Surrogate-model predictions

* film of NdTe(100) on Ar(111): ML-predicted r2SCAN+rVV10 (remark: this method failed a lab check: work of separation) work of separation 0.14 J m⁻²
* Fm-3m ScAs(100) on P4/nmm AcOCl(001): ML-predicted r2SCAN+rVV10 (remark: this method failed a lab check: work of separation) work of separation 0.29 J m⁻²
* I4/mcm Ir3Si(001) on Fm-3m TbN(100): ML-predicted r2SCAN+rVV10 (remark: this method failed a lab check: work of separation) work of separation 2.83 J m⁻²
* Ce(111)/Sn-terminated Ti2SnC(0001) interface: ML-predicted r2SCAN+rVV10 (remark: this method has passed no lab check, and failed one on pairs that react) work of separation 2.82 J m⁻²
* TiAl(101)/Cu2O(111) interface: ML-predicted r2SCAN+rVV10 (remark: this method failed a lab check: a work of adhesion's change between two substrates) work of separation 3.06 J m⁻²
* Zn(0001)/HfN(001) interface: ML-predicted r2SCAN+rVV10 (remark: this method has passed no lab check, and failed one on pairs that react) work of separation 1.9 J m⁻²
* Fm-3m Au(111) on Pnma IrSi(101): ML-predicted r2SCAN+rVV10 work of separation 2.26 J m⁻²
* film of tetragonal HfO2(100) on La2O2Se(0001): ML-predicted r2SCAN+rVV10 work of separation 2.01 J m⁻²
* film of ScB2(11-20) on CaS(100): ML-predicted r2SCAN+rVV10 (remark: this method failed a lab check: work of separation) work of separation 0.97 J m⁻²
* Pmmn RuB2(001) on P63/mmc Ho(0001): ML-predicted r2SCAN+rVV10 work of separation 4.28 J m⁻²
* film of Pt2B(0001) on SrSb2O6(10-11): ML-predicted r2SCAN+rVV10 (remark: this method failed a lab check: work of separation) work of separation 1.6 J m⁻²
* film of Ba2NF(10-14) on AlInP2(001) [zincblende (100)]: ML-predicted r2SCAN+rVV10 work of separation 1.3 J m⁻²
* I-42d CuInSe2(110) on Fd-3m MgAl2O4(110): ML-predicted r2SCAN+rVV10 work of separation 0.92 J m⁻²
* film of Hf5Si3(10-10) on SrNbO3(010): ML-predicted r2SCAN+rVV10 work of separation 2.6 J m⁻²
* P4/mmm FeNi(100) on P-6m2 LiPd(0001): ML-predicted r2SCAN+rVV10 work of separation 3.73 J m⁻²
* F-43m CuI(100) on Pnnm FeSe2(101): ML-predicted r2SCAN+rVV10 work of separation 0.54 J m⁻²
* P6/mmm YCu5(0001) on P42/mnm TaO2(100): ML-predicted r2SCAN+rVV10 work of separation 2.04 J m⁻²
* film of Cu2GeTe3(101) on Tc(0001): ML-predicted r2SCAN+rVV10 work of separation 2.42 J m⁻²
* Fm-3m Cu(100) on C2/m TaSb2(001): ML-predicted r2SCAN+rVV10 work of separation 3.16 J m⁻²
* Mg(0001)/MoO2(−101) interface: ML-predicted r2SCAN+rVV10 (remark: this method has passed no lab check, and failed one on pairs that react) work of separation 2.07 J m⁻²
* film of CaZn2P2(0001) on SnS2(0001): ML-predicted r2SCAN+rVV10 work of separation 0.34 J m⁻²
* Pm-3m LiTl(110) on Ama2 Sr2GeSe4(010): ML-predicted r2SCAN+rVV10 (remark: this method failed a lab check: work of separation) work of separation 0.72 J m⁻²
* film of Ru7B3(0001) on GaP(111)B: ML-predicted r2SCAN+rVV10 (remark: this method failed a lab check: work of separation) work of separation 3.89 J m⁻²
* film of MoC(10-10) on ScPt(110): ML-predicted r2SCAN+rVV10 work of separation 3.8 J m⁻²